ML estimates for materials that may not exist (not first-principles results):

When K2UCl4F2 (P-1) is calculated with ML-r2SCAN+U+rVV10, the mean electron effective mass is 34 m_e.
When LiYO2 (Pnma) is calculated with ML-r2SCAN+rVV10, the mean electron effective mass is 1.0 m_e.
We ran ML-DFT (r2SCAN) on Na2HfBeCuF10 (P21/c) and found that its mean electron effective mass is 33 m_e.
When MnB2C2O7 (Cmcm) is calculated with ML-r2SCAN+U, the mean electron effective mass is 9 m_e.
We ran ML-r2SCAN+rVV10 on LiGaGeSe4 (P-43m) and found that its mean electron effective mass is 0.5 m_e.
We ran ML-DFT (r2SCAN) on BBe3As3 (Pc) and found that its mean electron effective mass is 0.4 m_e.
When Cs2Rb2PuSe4 (C2/m) is calculated with ML-r2SCAN+rVV10, the mean electron effective mass is 11 m_e.
When TlSr3RhO6 (R-3c) is calculated with ML-DFT (r2SCAN), the mean electron effective mass is 0.5 m_e.
When Y3Mg5Cr3Te2O12 (C2/m) is calculated with ML-DFT (r2SCAN), the mean electron effective mass is 3 m_e.
When Ca3La3In3RuBr21 (P-31c) is calculated with ML-r2SCAN+rVV10, the mean electron effective mass is 13 m_e.
We ran ML-DFT (r2SCAN) on Sr3SiC2O4 (Pnma) and found that its mean electron effective mass is 1.6 m_e.
We ran ML-r2SCAN+U on LiMoO(PO4) (C2/c) and found that its mean electron effective mass is 1.0 m_e.
When CuIn3P2Te2 (P-4m2) is calculated with ML-DFT (r2SCAN), the mean electron effective mass is 0.07 m_e.
When C2Cl4 (P21/c) is calculated with ML-r2SCAN+rVV10, the mean electron effective mass is 2.3 m_e.
When Ba2SrPd2PbO8 (P1) is calculated with ML-r2SCAN+U, the mean electron effective mass is 1.2 m_e.
We ran ML-DFT (r2SCAN) on Na3LiMoO5 (P-1) and found that its mean electron effective mass is 9 m_e.